Surrogate-model predictions

[ML-estimated r2SCAN+rVV10] P63/mmc Mg(0001) on P63/mmc CuS(0001): work of separation = 1.7 J/m²
[ML-estimated r2SCAN+rVV10] film of Bi2Ir2O7 (100) on KF (100) (remark: this method failed a lab check: work of separation): work of separation = 0.3 J/m²
[ML-estimated r2SCAN+rVV10] Fm-3m Pd(100) on R-3c IrF3(10-11) (remark: this method failed a lab check: work of separation): work of separation = 1.8 J/m²
[ML-estimated r2SCAN+rVV10] film of Ti2GaN (0001) on TlInS2 (0001) (remark: this method failed a lab check: work of separation): work of separation = 1 J/m²
[ML-estimated r2SCAN+rVV10] film of Be (0001) on MgSiN2 (100) (remark: this method failed a lab check: work of separation): work of separation = 1.7 J/m²
[ML-estimated r2SCAN+rVV10] film of Hf5Si3 (0001) on Au (111): work of separation = 3.8 J/m²
[ML-estimated r2SCAN+rVV10] film of CdZnTe2 (112) [zincblende (110)] on PbSe (110): work of separation = 0.7 J/m²
[ML-estimated r2SCAN+rVV10] film of Ta (100) on InSb (100) (remark: this method failed a lab check: work of separation): work of separation = 2.8 J/m²
[ML-estimated r2SCAN+rVV10] film of HfGe2 (001) on ThN (100): work of separation = 2 J/m²
[ML-estimated r2SCAN+rVV10] film of ThIr5 (0001) on LaBr3 (10-10) (remark: this method failed a lab check: work of separation): work of separation = 0.8 J/m²
[ML-estimated r2SCAN+rVV10] film of ScF3 (110) on orthorhombic SrZrO3 (001): work of separation = 2.2 J/m²
[ML-estimated r2SCAN+rVV10] film of Mg (0001) on GaGeTe (0001) (remark: this method failed a lab check: work of separation): work of separation = 0.3 J/m²
[ML-estimated r2SCAN+rVV10] film of LiZn (111) on cubic ZnS (111)A (remark: this method failed a lab check: work of separation): work of separation = 1.2 J/m²
[ML-estimated r2SCAN+rVV10] film of Ru (10-10) on Ti3AlC2 (0001): work of separation = 5.8 J/m²
[ML-estimated r2SCAN+rVV10] film of Mo3Te4 (11-20) on Ir (111): work of separation = 2.2 J/m²
[ML-estimated r2SCAN+rVV10] film of Th2N2Te (103) on La2GeI2 (0001): work of separation = 0.3 J/m²